Estimates, from a fitted model

# ML-estimated modulus of elasticity [GPa]; ML-estimated Debye temperature θ_D [K]; ML-estimated formation energy [eV atom⁻¹]
BeTiNi$_{2}$Sb$_{2}$ = 157 383 -0.54
Si$_{2}$GaC = 221 622 -0.03
Ta$_{0.7}$Nb$_{0.3}$C$_{0.94}$ = 499 633 -0.75
Hf$_{2}$Hg$_{3}$S$_{7}$ = 52 179 -0.97
MnCoV = 214 433 -0.21
Nb0.82In2.18 = 149 293 -0.10
LuTaNbCrC$_{5}$F = 297 498 -0.75
Mn$_{2}$Fe$_{2}$Co = 198 432 -0.09
Nb$_{2}$C = 287 494 -0.60
CoPd$_{2}$ (space group I4/mmm) = 178 333 -0.03
LaAl$_{4}$Fe = 138 411 -0.42
Sr2ZrAs2O9 = 108 407 -2.71
Fe$_{3.69}$Ge$_{0.31}$N$_{0.86}$ = 171 364 -0.08
S5N3 = 16.3 199 0.39
Sr$_{2}$MgTeO$_{6}$ = 194 507 -2.66
Nb2CoIn = 184 328 -0.15